| Compound | Symmetry | System | Method | Remark | Result |
|---|---|---|---|---|---|
| RhSn4 | Ccce | - | ML-DFT (r2SCAN) | - | predicted band gap 0.00 eV |
| C6H5IO | P2_12_12_1 | neutral H vacancy defect (Vac_H), in the hydrogen-rich limit | ML-DFT (r2SCAN) | - | defect formation enthalpy ΔHf 1.77 eV |
| amorphous Si45Nb35La12Sr8 oxide | - | - | ML-r2SCAN+rVV10 | a learned potential made the glass | mass density ρm 3.81 g/cm³ |
| CsCe2O2(PO4)(P2O7) | P2/c | - | ML-r2SCAN+U | - | effective mass of holes 8.0 m_e |
| stack with a mixed oxide of uranium (75%) and tellurium (25%) between amorphous SiO2 and amorphous HfO2 | - | - | ML-DFT (r2SCAN) | a learned potential made the glass; this method failed a lab check; the HfO2 is largely crystalline | ΔVth -0.391 V |
| LaSeS | P21/c | - | ML-DFT (r2SCAN) | - | optical permittivity ε_opt 10.7 |
| non-crystalline Sn0.55Zn0.42Si0.03O1.58 | - | - | ML-r2SCAN+rVV10 | a learned potential made the glass | mass density ρm 6.18 g/cm³ |
| TlAsP2O9 | P1 | - | ML-r2SCAN, quasi-harmonic to first order | - | αV/3 at 300 K (r2SCAN) 6.9 ×10⁻⁶ K⁻¹ |
| Er3Sb2Se | P-3m1 | - | ML-DFT (r2SCAN) | - | shear modulus 45.5 GPa |
| CaGa2As2(11-20) with a Ba2NF(10-11) overlayer | - | - | ML-r2SCAN+rVV10 | this method failed a lab check | ideal work of separation (W_sep) 0.92 J/m² |
| Na4Nb3O12Ta | R3 | Na antisite on the Nb site (Na_Nb), defect formation energy minimized over growth conditions | ML-r2SCAN with HSE06 band edges | further charges may be stable | formation energy with the Fermi level at midgap 3.15 eV |
| non-crystalline SiAlSrOxNy (Si:Al:Sr = 56:39:5, O:N = 92:8) | - | - | ML-hybrid DFT (HSE06) | a learned potential made the glass | predicted gap with tail states 4.95 eV |
| MgCd4Te5 | I-4m2 | (1110) surface | ML-RPBE | - | E_ads(H) from RPBE 1.60 eV |
| F2Sr2Te2Zn | P-4m2 | - | ML-DFT (r2SCAN) | without LO-TO splitting | highest Γ-point phonon frequency 285 1/cm |
| GaSb/In0.125Al0.875As on InAs(001) | - | - | ML-HSE06 + spin-orbit coupling | this method failed a lab check | valence band offset Ev(GaSb) − Ev(In0.125Al0.875As) 0.82 eV |
| GaMg3Pt4 | I4/mcm | - | ML-DFT (r2SCAN) | - | room-temperature resistivity 6.5 μΩ-cm |
| Ba2ZnAs2(010)/InP(100) | - | - | ML-r2SCAN+rVV10 with HSE06 band edges | - | valence band offset Ev(Ba2ZnAs2) − Ev(InP) 0.41 eV |
| bilayer Bi2TeSe2 | - | - | ML-r2SCAN+rVV10 | this method failed a lab check | work of adhesion (Wad) 0.291 J/m² |
| Ba2CoO2Te2Zn | P3m1 | - | ML-r2SCAN+rVV10 | - | effective mass of holes 2.60 m_e |
| AgCd2GaSe4 | I-42m | substitutional C impurity at the Se site (C_Se) | ML-r2SCAN+rVV10 with HSE06 band edges | further charges may be stable | (−1/0) acceptor level above the valence band 0.63 eV |
| amorphous Hf46La38B16 oxide | - | - | ML-DFT (r2SCAN) | a learned potential made the glass | static dielectric constant 19.5 |
| non-crystalline Ge12Se74Si14 | - | - | ML-r2SCAN+rVV10 | a learned potential made the glass | modulus of elasticity 12.1 GPa |
| LiNaSe2Zn | P3m1 | (0001) surface | ML-DFT (r2SCAN) | - | surface energy 0.35 J/m² |
| Ge/Ga0.8125Al0.1875Sb heterostructure on a (001) GaSb substrate | - | - | ML-HSE06 + spin-orbit coupling | this method failed a lab check | conduction band offset Ec(Al0.1875Ga0.8125Sb) − Ec(Ge) 0.92 eV |
| non-crystalline Ge5S92Si3 | - | - | ML-DFT (r2SCAN) | a learned potential made the glass | static dielectric constant 4.69 |
| non-crystalline AlYOxNy (Al:Y = 67:33, O:N = 78:22) | - | - | ML-DFT (r2SCAN) | a learned potential made the glass | static dielectric constant 12.6 |
| As8Ba | C2/m | - | ML-r2SCAN, quasi-harmonic to first order | - | αV/3 at 300 K (r2SCAN) 12.2 ×10⁻⁶ K⁻¹ |
| Al3MgSe4 | R-3m | at 300 kelvin | ML-r2SCAN+rVV10 | - | lattice thermal conductivity κ_pure of isotopically pure material 9.7 W m⁻¹ K⁻¹ |
| Rh(111) on Al2O3(11−20) (corundum structure) | - | - | ML-r2SCAN+rVV10 with HSE06 band edges | - | Schottky barrier height for electrons 3.72 eV |
| Mn3Ta2Te8 | Pbam | (110) surface | ML-DFT (r2SCAN) | - | surface energy 0.10 J/m² |
| AgBa4Mg3 | P4/mmm | - | ML-DFT (r2SCAN) | - | ħω_p 3.44 eV |
| Zr3Nb on amorphous ZrO2 | - | - | ML-DFT (r2SCAN) | a learned potential made the glass | work per unit area to separate the interface without relaxation 4.14 J/m² |